Estimated by a model fitted to DFT

formula	symmetry	system	method	remark	result
monoclinic HfO2	P21/c	C substituting for Hf next to interstitial Be	ML-predicted HSE06	shallow levels aren't counted	ε(-2/-3) referenced to the valence band edge 5.19 eV
diamond cubic Si	Fd-3m	Ag on Si's site next to interstitial Si	ML-estimated HSE06	shallow levels aren't counted	+1/0 charge-state transition energy above the VBM 0.67 eV